Estimated by a model fitted to DFT

β-SiC, pair made of a C antisite on the Si site and a Cl dopant on a Si site by ML-predicted HSE06 -> pair binding energy (> 0 is attractive) for (C$_\text{Si}$–Cl$_\text{Si}$)$^{••}$ from C$_\text{Si}^{×}$ + Cl$_\text{Si}^{••}$ 0.76 eV
ZrHfO$_{4}$ [#7], pair made of a B dopant on a Hf site and a Ba dopant on a Zr site, ordered alloy by ML-predicted HSE06 -> pair binding energy (> 0 is attractive) for (B$_\text{Hf}$–Ba$_\text{Zr}$)′ from B$_\text{Hf}$′ + Ba$_\text{Zr}^{×}$ 2.11 eV
monoclinic HfO$_{2}$ [#14], pair made of a C dopant on a Hf site and the H interstitial by ML-predicted HSE06 -> pair binding energy (> 0 is attractive) for (C$_\text{Hf}$–H$_\text{i}$)$^{••}$ from C$_\text{Hf}^{•}$ + H$_\text{i}^{•}$ 0.99 eV
β-Ga$_{2}$O$_{3}$ [#12], pair made of a Re dopant on a Ga site and the H interstitial by estimated HSE06 -> pair binding energy (> 0 is attractive) for (Re$_\text{Ga}$–H$_\text{i}$)$^{••}$ from Re$_\text{Ga}^{•}$ + H$_\text{i}^{•}$ -0.35 eV
2H-MoS$_{2}$ [#194], pair made of the Cr interstitial and the F interstitial by ML-HSE06 -> pair binding energy (> 0 is attractive) for neutral pair from neutral constituents 1.91 eV
Si-I, pair made of a substitutional As atom and a substitutional Ni atom by ML-estimated HSE06 -> pair binding energy (> 0 is attractive) for (As$_\text{Si}$–Ni$_\text{Si}$)′ from As$_\text{Si}^{•}$ + Ni$_\text{Si}$′ + e⁻ 0.86 eV
BN [#216], pair made of a Ge dopant on a B site and a Ni dopant on a B site by ML-predicted HSE06 -> pair binding energy (> 0 is attractive) for E$_{F}$ at the VBM -0.54 eV
wurtzite ZnO, pair made of a Sc dopant on a Zn site and the Na interstitial by estimated HSE06 -> pair binding energy (> 0 is attractive) for E$_{F}$ at the VBM -0.48 eV
zircon-type ZrSiO$_{4}$, pair made of a Fe dopant on a Zr site and a Ge dopant on a Zr site by ML-estimated HSE06 -> pair binding energy (> 0 is attractive) for neutral pair from neutral constituents 0.07 eV
cubic Y$_{2}$O$_{3}$ [#206], pair made of a N dopant on an O site and a Si dopant on an O site by estimated HSE06 -> pair binding energy (> 0 is attractive) for (N$_\text{O}$–Si$_\text{O}$)′′′ from N$_\text{O}$′ + Si$_\text{O}$′′ -0.28 eV
tetragonal TiSrO$_{3}$, pair made of a Be dopant on a Sr site and a Mg dopant on a Sr site by estimated HSE06 -> pair binding energy (> 0 is attractive) for neutral pair from neutral constituents 0.01 eV
wurtzite GaN [P63mc], Br on N's site next to interstitial Be by ML-predicted HSE06 -> pair binding energy (> 0 is attractive) for neutral pair from neutral constituents 0.52 eV